Surrogate-model predictions

Compound & Symmetry & System & Functional & Result \\
\hline
monoclinic HfO2 & - & P occupying one O site adjacent to an interstitial O atom & surrogate HSE06 & equilibrium binding energy at the conduction band's bottom 0.08 eV \\
HfZrO4 & Pc & Mn at a Hf site beside a La_Zr substitution, an ordered alloy & ML-HSE06 & energy lowering upon pairing, La_Zr(-1) + Mn_Hf(-2) → La_Zr–Mn_Hf(-3) -0.12 eV \\
SiC & P63mc & F on Si moving with a neighbouring V_Si carrying total charge -1, 4H & estimated HSE06 & long-range migration barrier 6.36 eV \\
BN & F-43m & Al_B-Li_B complex & surrogate HSE06 & binding energy (positive if they attract) (between neutral defects) 0.44 eV \\